## Cr$_{3}$C$_{2}$ (001) [Pnma] on an AgGaSe$_{2}$ (103) [I$\bar{4}$2d] substrate
ML-r²SCAN+rVV10 results
remark: this method failed a lab check
work of separation W$_{sep}$: 2.31 J m-2

## Mg2Sc2Fe6Ni3Rh [P3m1]
ML-r²SCAN results
plasma frequency ω$_{p}$: 3.10 eV

## film of BaMoO$_{3}$ (100) [Pm$\bar{3}$m] on InBO$_{3}$ (10$\bar{1}$1) [R$\bar{3}$c], fit 2
ML-r²SCAN+rVV10 with HSE06 band edges results
remark: this method failed a lab check
E$_{c}$ − E$_{F}$ at the interface: 0.83 eV

## Ag2Y2TeS3 [C2], Te vacancy
ML-r²SCAN with HSE06 band edges results
remark: further charges may be stable
(-1/0) thermodynamic transition level above the valence band edge: 1.68 eV

## Sc (0001)/zircon-type YVO$_{4}$ (110) stack
ML-r²SCAN+rVV10 results
remark: this method failed a lab check
work of separation W$_{sep}$: 2.76 J m-2

## C10H8N2O [P-1]
ML-r²SCAN+rVV10 results
predicted bandgap energy: 2.68 eV

## BiRhTe [P213]
ML-r²SCAN+rVV10 results
bulk modulus B: 108 GPa

## BaGe$_{7}$Te$_{8}$ [R3m, No. 160]
ML-r²SCAN+rVV10 results
m$_{e}$*: 0.264 m_0

## (010) Er$_{3}$Si$_{4}$Zn$_{4}$ surface [Immm, No. 71]
ML-r²SCAN results
workfunction: 4.23 eV

## (110) Nb$_{5}$Te$_{2}$Tl$_{2}$ surface [P4/nmm, No. 129]
ML-RPBE results
E$_{ads}$(N) from RPBE: -1.30 eV

## non-crystalline Ge$_{11}$S$_{74}$Te$_{15}$
ML-r²SCAN+rVV10 results
remark: a learned potential made the glass
elastic modulus: 12.7 GPa

## AgO$_{6}$SnVZr [R3m, No. 160]
ML-DD-RSH-CAM with spin-orbit coupling results
predicted bandgap energy: 3.34 eV